Estimates, from a fitted model

# ML-estimated band gap energy [electron volts]; ML-estimated melting point [K]; ML-estimated enthalpy of formation from the elements [eV/atom]
Al2Ge2PbSe6S2 2.13, 1045, -0.68
Sr2LaNbO6 3.99, 2433, -3.34
ScFe0.7Co0.3O3 [Pnma] 1.81, 1851, -2.76
CsDyHgSe3 2.46, 1269, -1.39
Al0.3Ga0.7P 2.35, 1747, -0.60
Li2TeO0.3S2.7 2.11, 754, -0.81
K4Zr2Si3O12 5.96, 1919, -3.14
CoPTe 0.34, 1359, -0.37